Surrogate-model predictions

{"compound": "zirconium dihydride (101) on a hafnium silicate (110) substrate", "method": "surrogate r2SCAN+rVV10", "remark": "this method failed a lab check: work of separation", "interfacial work of separation [J/m2]": 0.9}
{"compound": "LiTl (111) on a rhodium (111) substrate", "method": "surrogate r2SCAN+rVV10", "interfacial work of separation [J/m2]": 2.7}
{"compound": "Fm-3m ScB12(100) on Fm-3m LiCl(100)", "method": "surrogate r2SCAN+rVV10", "remark": "this method failed a lab check: work of separation", "interfacial work of separation [J/m2]": 0.5}
{"compound": "AlTi₄N₃ (0001) on a LuMg (100) substrate", "method": "surrogate r2SCAN+rVV10", "interfacial work of separation [J/m2]": 3}
{"compound": "copper dialuminide (101) on a silver (100) substrate", "method": "surrogate r2SCAN+rVV10", "interfacial work of separation [J/m2]": 2.2}
{"compound": "P-6m2 TaN(10-10) on I4/mcm Mo2B(211)", "method": "surrogate r2SCAN+rVV10", "interfacial work of separation [J/m2]": 3}
{"compound": "Fm-3m Mg2Sn(110) on R-3m RbPrSe2(10-14)", "method": "surrogate r2SCAN+rVV10", "interfacial work of separation [J/m2]": 0.7}
{"compound": "lithium bromide (100) on a gold(I) iodide (001) substrate", "method": "surrogate r2SCAN+rVV10", "interfacial work of separation [J/m2]": 0.2}
{"compound": "tantalum dioxide (100) on an aluminum carbide (0001) substrate", "method": "surrogate r2SCAN+rVV10", "remark": "this method failed a lab check: work of separation", "interfacial work of separation [J/m2]": 1.1}
{"compound": "Fm-3m Cu(111) on R-3m MgAl2Se4(0001)", "method": "surrogate r2SCAN+rVV10", "remark": "this method failed a lab check: work of separation", "interfacial work of separation [J/m2]": 0.5}
{"compound": "orthorhombic perovskite-structured lanthanum scandate (010)–rhodium (001) interface", "method": "surrogate r2SCAN+rVV10", "remark": "this method failed a lab check: a work of adhesion's change between two substrates", "interfacial work of separation [J/m2]": 1.7}
{"compound": "Zr₃Te (110) on a Zr₅Si₃ (101̄0) substrate", "method": "surrogate r2SCAN+rVV10", "interfacial work of separation [J/m2]": 3.7}
{"compound": "cubic copper(I) iodide (110) on a strontium fluoride (110) substrate", "method": "surrogate r2SCAN+rVV10", "interfacial work of separation [J/m2]": 0.4}
{"compound": "Mg(0001) on YF3(001) (β-YF3 structure)", "method": "surrogate r2SCAN+rVV10", "remark": "this method failed a lab check: a work of adhesion's change between two substrates", "interfacial work of separation [J/m2]": 0.7}
{"compound": "LiPd (0001) on a titanium dioxide (110) (P4₂/mnm) substrate", "method": "surrogate r2SCAN+rVV10", "remark": "this method failed a lab check: work of separation", "interfacial work of separation [J/m2]": 2.6}
{"compound": "P42/mnm TiO2(100) on P3121 BiPO4(10-10)", "method": "surrogate r2SCAN+rVV10", "interfacial work of separation [J/m2]": 0.6}
{"compound": "molybdenum phosphide (101̄1) on a chromia (0001) substrate", "method": "surrogate r2SCAN+rVV10", "remark": "this method failed a lab check: work of separation", "interfacial work of separation [J/m2]": 2.1}
{"compound": "rock salt-structured titanium carbide (110)–titanium nitride (001) interface", "method": "surrogate r2SCAN+rVV10", "remark": "this method has passed no lab check, and failed one on pairs that react", "interfacial work of separation [J/m2]": 3.1}
{"compound": "chromium aluminum carbide (0001) on a SrCuAs (112̄0) substrate", "method": "surrogate r2SCAN+rVV10", "remark": "this method failed a lab check: work of separation", "interfacial work of separation [J/m2]": 2.6}
{"compound": "nickel antimonide (101̄0) on a lanthanum borate (101) substrate", "method": "surrogate r2SCAN+rVV10", "remark": "this method failed a lab check: work of separation", "interfacial work of separation [J/m2]": 0.3}
{"compound": "molybdenum monocarbide (101̄0) on a LiGa (111) substrate", "method": "surrogate r2SCAN+rVV10", "interfacial work of separation [J/m2]": 2.1}
{"compound": "P6222 NbGe2(10-10) on Fm-3m TbAs(100)", "method": "surrogate r2SCAN+rVV10", "interfacial work of separation [J/m2]": 1.6}
{"compound": "InSbS₃ (001) on an InPS₄ (100) substrate", "method": "surrogate r2SCAN+rVV10", "interfacial work of separation [J/m2]": 0.2}
{"compound": "hexagonal lanthanum (0001) on a Ru₂Si (100) substrate", "method": "surrogate r2SCAN+rVV10", "interfacial work of separation [J/m2]": 4.2}
{"compound": "germanium (100) on a rhombohedral copper aluminum oxide (011̄2) substrate", "method": "surrogate r2SCAN+rVV10", "interfacial work of separation [J/m2]": 0.8}
{"compound": "Pm-3m PrB6(111) on Pm-3m BaZrO3(100)", "method": "surrogate r2SCAN+rVV10", "remark": "this method failed a lab check: work of separation", "interfacial work of separation [J/m2]": 1.1}
{"compound": "cubic cadmium selenide (110) on a beryllium selenide (110) substrate", "method": "surrogate r2SCAN+rVV10", "interfacial work of separation [J/m2]": 0.3}
{"compound": "bcc tungsten (110) on an aluminum arsenide (110) substrate", "method": "surrogate r2SCAN+rVV10", "remark": "this method failed a lab check: work of separation", "interfacial work of separation [J/m2]": 2.9}
{"compound": "Fm-3m InTe(110) on P-62m Pd2Si(10-10)", "method": "surrogate r2SCAN+rVV10", "interfacial work of separation [J/m2]": 1.6}
{"compound": "Fd-3m PrPt2(100) on Pm-3m NbO(100)", "method": "surrogate r2SCAN+rVV10", "interfacial work of separation [J/m2]": 3.4}
{"compound": "MgAg (100) on a CoGa (110) substrate", "method": "surrogate r2SCAN+rVV10", "interfacial work of separation [J/m2]": 2.2}
{"compound": "ErMg (111) on a Ca₄As₂O (001) substrate", "method": "surrogate r2SCAN+rVV10", "remark": "this method failed a lab check: work of separation", "interfacial work of separation [J/m2]": 1.2}